Task: estimate the ML model of the study of a defect (r²SCAN+rVV10, against HSE06's band edges) result for F$_\text{i}$ in BS$_{2}$SeW (R3m, no. 160) (remark: further charges may be stable).
Answer: E$_{f}$(defect) at E$_{F}$ = (E$_{V}$ + E$_{C}$)/2 for the most favorable chemical potentials 2.38 eV

Task: estimate the ML-r2SCAN result for a (101) slab of As$_{4}$BiCd$_{4}$Tl (P2/m, no. 10).
Answer: electron work function 4.15 eV

Q: What does ML-HSE06 with spin–orbit coupling give for the Mg$_{0.0625}$Cd$_{0.9375}$S/Al$_{0.6875}$Ga$_{0.3125}$As$_{0.6875}$Sb$_{0.3125}$ heterojunction, coherently strained to (001)-oriented In$_{0.75}$Ga$_{0.25}$P (remark: this method failed a lab check)?
A: The conduction-band offset (Al$_{0.6875}$Ga$_{0.3125}$As$_{0.6875}$Sb$_{0.3125}$ minus Cd$_{0.9375}$Mg$_{0.0625}$S) is 1.00 eV.

Task: estimate the ML-r²SCAN+rVV10 with HSE06 band edges result for Sn$_\text{In}$ in InSb (F-43m, no. 216) (remark: further charges may be stable).
Answer: (+/0) thermodynamic transition level above the valence band edge 0.36 eV